ML-r2SCAN meta-GGA predicts that VAlRh2 (space group P4/mmm) has a CIE 1976 lightness of 80.6.
ML-r2SCAN meta-GGA gives Ru4ScZn5 (space group P4/mmm) a CIE 1976 lightness of 75.3.
ML-r2SCAN meta-GGA predicts that Ta2Rh9Pt (space group P4/mmm) has a CIE 1976 lightness of 84.3.
ML-r2SCAN meta-GGA gives InGa2AlBi2Sb2 (space group Fmm2) a CIE 1976 lightness of 72.4.
ML-r2SCAN meta-GGA gives La2Pd4IrB4 (space group Fmmm) a CIE 1976 lightness of 73.2.
ML-r2SCAN meta-GGA gives La2AsS (space group R-3m) a CIE 1976 lightness of 54.8.
ML-r2SCAN meta-GGA gives LaPdAlGe2 (space group I-4m2) a CIE 1976 lightness of 76.6.
ML-r2SCAN meta-GGA predicts that Hf2TiV3Pt2 (space group P4/n) has a CIE 1976 lightness of 81.1.
ML-r2SCAN meta-GGA gives TiSnSi (space group Pm) a CIE 1976 lightness of 78.2.
ML-r2SCAN meta-GGA predicts that Ga6AuCa (space group Pm-3) has a CIE 1976 lightness of 86.6.
ML-r2SCAN meta-GGA gives La2MnIr3P4 (space group P-4m2) a CIE 1976 lightness of 70.1.
ML-r2SCAN meta-GGA predicts that ZnCaIn6 (space group Pmm2) has a CIE 1976 lightness of 92.0.